Ca5Si8O21 (C2/c), Ca migration by the vacancy mechanism, charge: 2, path: the easiest by ML-r2SCAN on a learned potential's paths → migration barrier 1.63 eV
a-Ge0.6Ca0.4O0.956N0.429 by ML-r²SCAN (remark: a learned potential made the glass) → static dielectric constant 11.8
Pt (Fm-3m), dilute Si solute by ML-r²SCAN → heat of solution from its element -1.40 eV
Bi(0001) on BP(110) (zinc blende structure) by ML-r2SCAN+rVV10 with HSE06 band edges → electron barrier 1.09 eV